Machine-learning estimates (not first-principles results)

When RhMgFeS4 in Imma, #74 is calculated with ML-r2SCAN+U, the Young's modulus E is 88 GPa.
We ran ML-r2SCAN+rVV10 on Tl3La2ScSe6 in C2/m, #12 and found that its Young's modulus E is 57 GPa.
We ran ML-DFT (r2SCAN) on Ca3(SeO3)2Cl2 in C2, #5 and found that its Young's modulus E is 54 GPa.
We ran ML-DFT (r2SCAN) on SrGaB2O5(OH) in Pna21, #33 and found that its Young's modulus E is 110 GPa.
When NiCu8 in I4/mmm is calculated with ML-DFT (r2SCAN), the Young's modulus E is 167 GPa.
When La12Pd3Ge in P4/mmm, #123 is calculated with ML-DFT (r2SCAN), the Young's modulus E is 39.0 GPa.
When La2SSn in R-3m, #166 is calculated with ML-DFT (r2SCAN), the Young's modulus E is 74 GPa.
When Co13Cu2 in P-1, #2 is calculated with ML-DFT-PBEsol, the Young's modulus E is 242 GPa.
When Sm2NiPtO6 in P21/c, #14 is calculated with ML-r2SCAN+U, the Young's modulus E is 179 GPa.
When CuO2 (copper peroxide) in I4/m, #87 is calculated with ML-DFT (r2SCAN), the Young's modulus E is 126 GPa.
When SrCoIn4 in Pmma is calculated with ML-DFT-PBEsol, the Young's modulus E is 90 GPa.
When W4Co2IrCu in R-3m is calculated with ML-DFT (r2SCAN), the Young's modulus E is 309 GPa.
We ran ML-DFT (r2SCAN) on YZr9Ni3Ir5 in P6/mmm, #191 and found that its Young's modulus E is 132 GPa.
We ran ML-r2SCAN+U on Ca2Co3O8 in P-1, #2 and found that its Young's modulus E is 164 GPa.
We ran ML-DFT (r2SCAN) on La3Cu4As4O2 in I4/mmm and found that its Young's modulus E is 109 GPa.
When Hf3Pt2MgAl3 in P-62m, #189 is calculated with ML-DFT (r2SCAN), the Young's modulus E is 160 GPa.